{"formula": "Ta2N(11-2-1) on AlAsO4(01-12)", "xc": "ML-r2SCAN+rVV10", "remark": "this method failed a lab check", "interfacial work of separation [J m⁻²]": 3.1}
{"formula": "SbPt in contact with a-Al2O3", "xc": "ML-DFT (r2SCAN)", "remark": "a learned potential made the glass", "ideal work of separation with unrelaxed surfaces [J m⁻²]": 0.2}
{"formula": "MgCo2Ga", "sg": "Fm-3m", "xc": "ML-DFT (r2SCAN)", "intraband plasma frequency [eV]": 3.9}
{"formula": "a-Ga0.73Y0.14Ti0.13O1.57", "xc": "ML-DFT (r2SCAN)", "remark": "a learned potential made the glass", "formation energy per atom (ΔEf) [eV per atom]": -2.6}
{"formula": "(120) orthorhombic LiAgGeO3 surface", "sg": "#19", "xc": "ML-DFT (r2SCAN)", "ionization potential (IP) [eV]": 5.7}
{"formula": "tetragonal SrLaPd22 intermetallic", "sg": "#99", "xc": "ML-DFT (r2SCAN)", "bulk elastic modulus [GPa]": 148}
{"formula": "Al0.3125Ga0.6875N/In0.0625Al0.3125Ga0.625N heterojunction, pseudomorphic on GaN(0001)", "xc": "ML-HSE06 + spin-orbit coupling", "remark": "this method failed a lab check", "valence band step from In0.0625Al0.3125Ga0.625N to Al0.3125Ga0.6875N [eV]": -0.1}
{"formula": "Sc4NiP2Pd", "sg": "Amm2", "xc": "ML-DFT (r2SCAN)", "shear modulus [GPa]": 57}